# Values estimated by a neural network for materials that may not exist (not simulated directly)

Within ML-HSE06 + SOC, Si/Si0.4375Ge0.4375Sn0.125 on Si(110) (remark: this method failed a lab check) is found to have a hole barrier from the first layer into the second layer of -0.91 eV. Within ML-HSE06 + SOC, the AlGaN (Al content 93.75%)/In0.125Al0.4375Ga0.4375N heterojunction (substrate: In0.375Ga0.625N(0001)) (remark: this method failed a lab check) is found to have a hole barrier from the first layer into the second layer of -0.18 eV. Within ML-HSE06 + SOC, the InGaAs (In content 18.75%)/AlGaAs (Al content 81.25%) heterojunction (substrate: In0.3125Ga0.6875P(110)) (remark: this method failed a lab check) is found to have a hole barrier from the first layer into the second layer of 0.58 eV. the InAsP (P content 56.25%)/In0.4375Al0.5625As0.375P0.625 heterojunction (substrate: InP(001)) was studied in ML-HSE06 + SOC (remark: this method failed a lab check), where its hole barrier from the first layer into the second layer equals 0.26 eV. the ZnCdSe (Zn content 37.5%)/GaAsSb (Sb content 50%) heterojunction (substrate: InP(001)) was studied in ML-HSE06 + SOC (remark: this method failed a lab check), where its hole barrier from the first layer into the second layer equals -1.21 eV. the AlP/Al0.75Ga0.25As0.5625P0.4375 heterojunction (substrate: AlAs0.25P0.75(110)) was studied in ML-HSE06 + SOC (remark: this method failed a lab check), where its hole barrier from the first layer into the second layer equals -0.51 eV. Within ML-HSE06 + SOC, the InAlP (In content 75%)/Al0.125Ga0.875As0.875Sb0.125 heterojunction (substrate: In0.375Al0.625As(110)) (remark: this method failed a lab check) is found to have a hole barrier from the first layer into the second layer of -0.70 eV. the In0.6875Ga0.3125As0.5625P0.4375/HgZnTe (Hg content 18.75%) heterojunction (substrate: GaSb(001)) was studied in ML-HSE06 + SOC (remark: this method failed a lab check), where its hole barrier from the first layer into the second layer equals -0.05 eV. Within ML-HSE06 + SOC, the InAlSb (In content 18.75%)/In0.125Al0.875As0.25Sb0.75 heterojunction (substrate: InP(110)) (remark: this method failed a lab check) is found to have a hole barrier from the first layer into the second layer of 0.28 eV. Within ML-HSE06 + SOC, In0.5Ga0.5As/In0.6875Ga0.3125P on GaAs(001) (remark: this method failed a lab check) is found to have a hole barrier from the first layer into the second layer of 0.57 eV. Within ML-HSE06 + SOC, In0.375Ga0.625As0.6875Sb0.3125/AlAs on GaAs0.5Sb0.5(001) (remark: this method failed a lab check) is found to have a hole barrier from the first layer into the second layer of 0.80 eV. Within ML-HSE06 + SOC, MgS0.875Se0.125/Al0.5625Ga0.4375As0.875Sb0.125 on InP(001) (remark: this method failed a lab check) is found to have a hole barrier from the first layer into the second layer of -2.16 eV. Within ML-HSE06 + SOC, the Al0.4375Ga0.5625As0.4375P0.5625/InAlP (In content 50%) heterojunction (substrate: In0.0625Al0.9375As(001)) (remark: this method failed a lab check) is found to have a hole barrier from the first layer into the second layer of 0.39 eV. Within ML-HSE06 + SOC, the In0.125Ga0.875As0.1875Sb0.8125/In0.1875Al0.8125As0.4375Sb0.5625 heterojunction (substrate: GaSb(001)) (remark: this method failed a lab check) is found to have a hole barrier from the first layer into the second layer of 0.49 eV. Within ML-HSE06 + SOC, the GaAsSb (Sb content 62.5%)/Al0.625Ga0.375As0.0625Sb0.9375 heterojunction (substrate: InAs(001)) (remark: this method failed a lab check) is found to have a hole barrier from the first layer into the second layer of 0.22 eV. Within ML-HSE06 + SOC, the In0.5625Al0.4375As0.1875P0.75Sb0.0625/SiGe (Ge content 53.125%) heterojunction (substrate: Si(110)) (remark: this method failed a lab check) is found to have a hole barrier from the first layer into the second layer of -0.28 eV.